# Neural-network predictions for real and hypothetical materials (not calculations)

Crystal & Space group & Theory & Remark & Result \\
\hline
CsTlPdCl4 & #11 & ML-hybrid DFT (HSE06) & - & estimated band gap 2.93 eV \\
a-TaSiLaOx (Ta:Si:La = 39:31:30) & - & ML-r2SCAN+rVV10 & a learned potential made the glass & density 5.92 g/cm³ \\